Approximate values: calculated results with some random noise added.

The hole barrier from MoTe2 into NaYS2 for a hexagonal MoTe2 (0001)/NaYS2 (0001) heterostructure, according to approximate r2SCAN+rVV10 with HSE06 band edges, is about -0.6 eV.
In approximate r2SCAN+rVV10 with HSE06 band edges, the electron barrier from HfSeS into ZrNCl associated with ZrNCl on HfSeS is about -0.25 eV.
The approximate HSE06 with spin–orbit coupling result for the electron barrier from AlAs into Al0.125Ga0.875As of the AlAs/Al0.125Ga0.875As heterojunction, pseudomorphic on GaAs(110) is about -0.21 eV.
[approximate r²SCAN] The dopant energy at the interface relative to that in bulk Al0.25Ga0.75As for oxygen substituted for arsenic at the interface of Al0.25Ga0.75As grown on GaAs(001) (0.78×10¹⁴ per cm²) is about -0.1 eV.
According to approximate r2SCAN+rVV10, the separation work for a SrSi6N8 (010)/In4Sn3O12 (001) junction equals about 2.53 J/m².
In the case of O in place of As at the interface of Al0.25Ga0.75As on GaAs(001) (1.56×10¹⁴ per cm²), the dopant energy at the interface relative to that in bulk Al0.25Ga0.75As from approximate r²SCAN is 0.00 eV.
Approximate HSE06 with spin–orbit coupling | the Al0.1875Ga0.8125As0.875P0.125/Ge heterojunction, pseudomorphic on GaAs(110) (remark: this method failed a lab check: barrier for electrons) | electron barrier from Al0.1875Ga0.8125As0.875P0.125 into Ge | about -0.14 eV
The approximate HSE result for the pair binding energy for Fermi level at the valence band maximum (energy cost of separating the pair) of a Te–Zn defect pair (Te_As–Zn_Ga) in CuAu-I ordered In0.5Ga0.5As (P-4m2, an ordered alloy) is 0.30 eV.
As for Fm-3m NaBr(100) on P-3m1 Sm2O2S(01-11) (remark: 4f levels left out), the hole barrier from NaBr into Sm2O2S with approximate r2SCAN+rVV10 with HSE06 band edges comes out at -0.58 eV.
The table lists the approximate HSE (0/1-) charge transition level above the VBM for a Zn-on-Y substitution in cubic Y2O3 (Ia-3) as 0.83 eV.
For diffusion of Y-site Ga via Y vacancies in rhombohedral YOF (R-3m, -3 charge state), the approximate r²SCAN maximum E_saddle among steps that move the dopant is 1.96 eV.
For reference, the approximate r²SCAN change in the band offsets of Si0.5Ge0.5 relative to Si for Pb_Ge or Pb_Si at the Si0.5Ge0.5/Si(001) interface (1.69×10¹⁴ per cm²) (remark: the alloy is an ordered stand-in) is 0.00 eV.
If approximate HSE is used for a B–Sc defect pair (B_Si–Sc_Si) in 4H-SiC (P63mc), the resulting pair binding energy for neutral pair from neutral constituents (energy cost of separating the pair) is 0.83 eV.
Estimated metastable (1-/2-) charge transition level below the CBM for a Ga–Ta defect pair (Ga_Zr–Ta_Zr) in monoclinic ZrO2 (P21/c) (approximate HSE): about 0.26 eV.
With the approximate r2SCAN (VASP, relaxed, force limit: 0.01, spin orbit: False) functional, the dopant segregation energy referenced to the bulk for a substitutional tin impurity at the amorphous-Ti0.50Si0.50-on-Si contact (sample 15, atomic plane 2, Si site 4, first shell of 1 Ti and 4 Si) works out to about -0.1 eV.
Based on approximate HSE, the (2-/3-) charge transition level below the CBM for N on As's site next to a vacancy of Ga in zinc-blende GaAs (F-43m) is estimated at about 0.62 eV.
In this work, the segregation energy per defect for a Σ13(320) iridium grain boundary with sulfur replacing the host atom at the large-volume site at the approximate r²SCAN level is about -2.5 eV.
